praseodymium orthoborate (PrBO$_{3}$) in P2$_{1}$3; ML-r2SCAN meta-GGA; cohesive energy 6.94 eV/atom